Estimated by a model fitted to DFT

Formula & Method & Remark & Work of separation [J/m²] \\
\hline
cubic LaS(100) deposited on tetragonal AgGaSe$_{2}$(101) & ML-predicted r2SCAN+rVV10 & this method failed a lab check: work of separation & 1.29 \\
P-3m1 La2O2S(0001) on Pnma BaCu2Se2(100) & ML-predicted r2SCAN+rVV10 & - & 1.12 \\